Predictions of a model fitted to DFT for known or invented materials (not simulated directly).

1. Cu<sub>3</sub>(AsSe<sub>4</sub>)<sub>2</sub> in No. 2, As–Cu antisite pair, charge: 0: ML-r²SCAN energy required to interchange two atoms on nearby lattice sites 1.32 eV
2. Ag2AuGa in Pnma, Au and Ga on each other's sites, charge: 0: ML-r²SCAN energy required to interchange two atoms on nearby lattice sites 0.23 eV
3. Hf<sub>3</sub>Cu<sub>4</sub>Si<sub>6</sub> in No. 139, Si–Cu antisite pair, charge: 0: ML-r²SCAN energy required to interchange two atoms on nearby lattice sites 1.12 eV
4. arsenic triselenide (As<sub>2</sub>Se<sub>3</sub>) in No. 166, As–Se antisite pair, charge: 0: ML-r²SCAN+rVV10 energy required to interchange two atoms on nearby lattice sites 1.00 eV
5. AgAu in No. 123, Au–Ag antisite pair, charge: 0: ML-r²SCAN energy required to interchange two atoms on nearby lattice sites 0.29 eV
6. Sr<sub>3</sub>NiRhO<sub>6</sub> in No. 167, Ni–Rh antisite pair, charge: 0: ML-r²SCAN+U energy required to interchange two atoms on nearby lattice sites 1.27 eV
7. BaO<sub>3</sub>In<sub>3</sub> in No. 59, O–In antisite pair, charge: 0: ML-r²SCAN energy required to interchange two atoms on nearby lattice sites 3.76 eV
8. AuRu<sub>2</sub> in No. 194, Ru–Au antisite pair, charge: 0: ML-r²SCAN energy required to interchange two atoms on nearby lattice sites 0.42 eV
9. BiNb<sub>2</sub>S<sub>4</sub> in No. 12, Nb–S antisite pair, charge: 0: ML-r²SCAN+rVV10 energy required to interchange two atoms on nearby lattice sites 6.34 eV
10. CaIrPtGe<sub>2</sub> in No. 119, Ge–Pt antisite pair, charge: 0: ML-r²SCAN energy required to interchange two atoms on nearby lattice sites 1.46 eV
11. MgMn<sub>3</sub>O<sub>4</sub> in No. 156, Mg–Mn antisite pair, charge: 0: ML-r²SCAN energy required to interchange two atoms on nearby lattice sites -0.16 eV
12. Ca<sub>7</sub>Ge<sub>2</sub>NbN<sub>9</sub> in No. 11, Ge–Nb antisite pair, charge: 0: ML-r²SCAN energy required to interchange two atoms on nearby lattice sites 1.53 eV
13. Ti<sub>5</sub>Si in No. 65, Si–Ti antisite pair, charge: 0: ML-r²SCAN energy required to interchange two atoms on nearby lattice sites 0.70 eV
14. In<sub>4</sub>GeS<sub>4</sub> in No. 205, Ge–In antisite pair, charge: 0: ML-r²SCAN energy required to interchange two atoms on nearby lattice sites 1.03 eV
15. Ba2Mg12V5 in R-3m, V and Mg on each other's sites, charge: 0: ML-r²SCAN energy required to interchange two atoms on nearby lattice sites 0.56 eV
16. A15 Cr<sub>3</sub>Ge, Cr–Ge antisite pair, charge: 0: ML-r²SCAN energy required to interchange two atoms on nearby lattice sites 2.11 eV